Note: every value here is a machine-learned estimate of the named method's result; none was calculated or measured. Some random noise has been added.

The ML-r2SCAN value of the best-site segregation energy (interface minus semiconductor interior) for an extra Cl atom between lattice sites at the interface between HfNi2Si2 and Si(001) (remark: an idealized interface) is -3.4 eV.
For the bulk-to-interface transfer energy (dopant energy at the best interface site minus that in the semiconductor) for Al on a host lattice site placed at the Ca2N-on-Si(111) interface (remark: an idealized interface), the ML-r2SCAN value is -0.5 eV.
We consider an interstitial B atom at the interface of Si(110) with an overlayer of TiAl2 (relaxed from COD 1528043) (remark: an idealized interface), for which the ML-r2SCAN interfacial segregation energy is -3.8 eV.
Modelling substitutional Zn on the Si site at the interface of Er on Si(111) (remark: an idealized interface) with ML-r2SCAN, one finds that the bulk-to-interface transfer energy (dopant energy at the best interface site minus that in the semiconductor) is -1.8 eV.
Density functional theory with ML-r2SCAN puts the segregation energy (energy change on moving the dopant from inside the semiconductor to its most stable interface site) for substitutional Mg at an interface site in the Pd/Si(110) stack (remark: an idealized interface) at -3.53 eV.
Using ML-r2SCAN, we find that the interface segregation energy (lowest-energy interface site minus semiconductor bulk site) for interstitial Zn at the interface of Si(111) with an overlayer of PtGa2 (remark: an idealized interface) is about -1.1 eV.
If you need the dopant segregation energy (positive if the dopant prefers the semiconductor interior to every interface site) for interstitial Hf at the interface that Si(110) forms with Ir (fcc) (remark: an idealized interface), ML-r2SCAN gives -3.8 eV.
When an interface between amorphous Zr0.7La0.3O1.85 and Si(001) containing a single Nb interstitial (remark: an idealized interface; a learned potential made the glass) is treated with ML-r2SCAN, the interface segregation energy (lowest-energy interface site minus semiconductor bulk site) is 0.0 eV.
For substitutional S on the Si site at the interface of Rh2Sn on Si(111) (remark: an idealized interface), the ML-r2SCAN minimum segregation energy (interface minus semiconductor interior, at the most favourable site) is -1.9 eV.
For HfB2 (AlB2 type) on Si(001) with one Sb atom in place of a host Si atom at the interface (remark: an idealized interface), ML-r2SCAN gives the segregation energy as -0.84 eV.
System: the Pd_i defect at the interface that Si(110) forms with PdCu3 (remark: an idealized interface); functional: ML-r2SCAN; dopant segregation energy (best interface site relative to the semiconductor interior, negative if the interface is preferred): -1.7 eV.
